Machine-learning estimates, not calculations

We ran ML-estimated HSE06 on Be on Hf's site next to In on Hf's site in monoclinic HfO2 and found that its energy gain upon Be_Hf(0) + In_Hf(-1) → Be_Hf–In_Hf(-1) is 0.82 eV. When an interstitial Cl atom next to Pd at a site normally held by Si in 4H-SiC is calculated with ML-estimated HSE06, the binding energy (positive if they attract) (Fermi level at mid-gap) is 1.33 eV. We ran estimated HSE06 on Y on Zn's site next to interstitial F in InGaZnO4 (space group P2/m) (an ordered alloy) and found that its binding energy in the neutral charge state is 3.01 eV. We ran surrogate HSE06 on the nearest-neighbour pair of the Au_Si substitutional defect and Au occupying one Si site in c-Si and found that its binding energy with pair and constituents neutral is 1.57 eV. We ran ML-predicted HSE06 on Sc replacing an Al atom beside Sc in place of one Al atom in α-Al2O3 and found that its binding energy, neutral complex from neutral partners is 0.12 eV. When the nearest-neighbour pair of a single Be atom replacing Al and one Ta atom in place of a host Al atom in w-AlN is calculated with estimated HSE06, the binding energy in the neutral charge state is 4.11 eV. When a single Te atom replacing N with Ca occupying one Ga site as its nearest neighbour in wurtzite GaN (space group P63mc) is calculated with surrogate HSE06, the complex binding energy with E_F at the valence band's top is 1.74 eV. We ran ML-estimated HSE06 on a nearest-neighbor pair of a N atom at an interstitial site and a P atom occupying an O site in monoclinic ZrO2 and found that its energy gain upon P_O(+2) + N_i(+1) → P_O–N_i(+3) is 3.01 eV.